Output of a DFT surrogate for real and hypothetical materials (not calculations)

Sc4AuRh2 (space group R-3m); ML-r²SCAN; plasmonic FOM (−Re ε/Im ε) at 633 nm 0.23
Sc2NbS (space group P42/mmc); ML-r²SCAN; plasmonic FOM (−Re ε/Im ε) at 633 nm 0.08